Surrogate-model predictions

When the ZnF$_2$(110)/CeO$_2$(110) interface is calculated with ML-r²SCAN+rVV10, the interface separation energy is 0.79 J/m^2. We ran ML-r²SCAN+rVV10 on the Al(110)/BaTe(100) interface (remark: this method failed a lab check: work of separation) and found that its interface separation energy is 0.5 J/m^2.